Q: What does ML-DFT (r2SCAN) give for CuTiO3 (space group C2/m)?
A: The K0 is 135 GPa.

Task: estimate the ML-DFT (r2SCAN) result for a TiNi contact on GaP(001).
Answer: interface energy E_int -0.23 J/m²

Task: estimate the ML-DFT (r2SCAN) result for PdIrZr (space group Pmma).
Answer: shear elastic modulus 77 GPa

Task: estimate the ML model of a dielectric-dependent hybrid + spin-orbit coupling result for BaSnO3/Y0.5Bi0.5Sc0.25In0.75O3 on BaHf0.75Ti0.25O3(001) (remark: this method failed a lab check).
Answer: valence-band offset (BaSnO3 minus Y0.5Bi0.5Sc0.25In0.75O3) -1.33 eV